1. Bi4GeS7(01-11) slab (P-3m1): ML-r²SCAN H adsorption energy (r2SCAN) 0.28 eV
2. crystalline Hf3Al on amorphous ZrO2: ML-r²SCAN (remark: a learned potential made the glass) rigid work of separation 4.38 J m⁻²
3. film of MoTi on a-Al2O3, interfacial oxygen 4.5 nm⁻²: ML-r²SCAN (remark: a learned potential made the glass) rigid work of separation 2.65 J m⁻²
4. RaS (Fm-3m): ML-r2SCAN+rVV10 G 23.4 GPa
5. Yb4Ni2C5 (Pmm2): ML-r²SCAN enthalpy of formation -0.33 eV atom⁻¹
6. Ba3Al6As12S22 (P-1): ML-r2SCAN+rVV10 effective mass of electrons 2.28 m_e
7. CaW on amorphous SiO2: ML-r²SCAN (remark: a learned potential made the glass; this method failed a lab check) eWF 3.00 eV
8. SrPd6Ga12 (R-3m): ML-r²SCAN plasma energy 3.03 eV